Calculated results with some random noise added

* Si3N4 [P63/m], Ta migration by the interstitial mechanism, β-phase, charge +2, unpaired electrons: 3: approximate r2SCAN hopping barrier for long-range diffusion (along [0 0 1]) 1.98 eV
* SnO [P4/nmm], La migration by the interstitial mechanism, tetragonal, charge +3: approximate r2SCAN (remark: In r2SCAN a form with the displaced host atom further from the guest, or the host further rearranged, lies up to 0.3 eV below the lowest compact form) migration barrier (within the (0 0 1) plane) 1.68 eV
* CaF2, interstitial As atom carrying total charge -1, fluorite-type: approximate HSE06 rate-limiting migration barrier (within the (1 1 1) plane) 0.01 eV
* AlAs [F-43m], migration of interstitial tantalum, zinc-blende, charge +2, unpaired electrons: 3: approximate r2SCAN (remark: If the spin changes on the way, to 1 unpaired electrons, the barrier in r2SCAN could be as low as 2.27 eV; If the spin changes on the way, to 1 unpaired electrons, the barrier in HSE06 could be as low as 2.34 eV) migration enthalpy (in all three dimensions) 1.96 eV
* LaAlO3 [R-3c], interstitial Sb atom in the +1 charge state, rhombohedral: approximate r2SCAN (remark: r2SCAN's barrier changed by -0.58 eV from the smaller supercell to the larger, so it may not be converged in the cell's size; The lowest form's or the saddle's largest moves, in the smaller cell and then in HSE06, add up to over 0.8 Å, so HSE06's value is less sure) rate-limiting migration barrier (in all three dimensions) 1.86 eV
* ZrSiO4 [I41/amd], migration of interstitial Mo, zircon-type, charge +6: approximate r2SCAN migration barrier (along [0 0 1]) 1.84 eV
* WSe2, Be_i carrying total charge +2, bulk 2H: approximate r2SCAN migration barrier (within the (0 0 1) plane) 0.7 eV
* ZrO2 [P21/c], C in interstitial configuration in charge state +4, monoclinic: approximate r2SCAN diffusion barrier (along [0 0 1]) 0.97 eV
* Ga2O3 [C2/m], migration of interstitial Cu, β-phase, charge +2, unpaired electrons: 1: approximate HSE06 migration energy (along [0 1 0]) 0.42 eV
* cuprite Cu2O, interstitially diffusing Ca in charge state +2: approximate r2SCAN diffusion barrier (in all three dimensions) 0.17 eV
* BN [P63/mmc], Zn interstitial [0], hexagonal: approximate HSE06 migration barrier (within the (0 0 1) plane) 0.42 eV
* GaAs, interstitial B [-1], zinc-blende: approximate r2SCAN long-range migration barrier (in all three dimensions) 1.02 eV
* ZnS, interstitial N atoms, q = -1, zinc-blende: approximate r2SCAN diffusion barrier (in all three dimensions) 1.55 eV
* Al2O3 [C2/m], Mg_Al–V_Al pair in charge state -4, θ-phase: approximate r2SCAN activation energy for migration (along [0 1 0]) 2.41 eV
* 4H-SiC, -1 state of the Ga_Si-V_Si pair, unpaired electrons: 2: approximate r2SCAN rate-limiting migration barrier (within the (0 0 1) plane) 4.73 eV
* diamond, diffusing H interstitials with charge -1: approximate HSE06 rate-limiting migration barrier (in all three dimensions) 2.03 eV